| Compound | Symmetry | System | Method | Remark | Result |
|---|---|---|---|---|---|
| Pt₂PdB | No. 63 | - | ML-DFT-r2SCAN | - | colour CIELAB (L*) 81 |
| Hf₃La₄O₁₂ | No. 1 | Hfᵢ defect, defect formation energy minimized over growth conditions | ML-r²SCAN with HSE06 band edges | further charges may be stable | formation energy with Fermi level at valence band top (charge +1) -0.8 eV |